# Predictions of a model fitted to DFT for known or invented materials

formula  symmetry  theory  r2SCAN-calculated average linear thermal expansivity at T = 300 K [ppm/°C]
Lu5O7  C2/m  ML-r²SCAN, quasi-harmonic to first order  8.5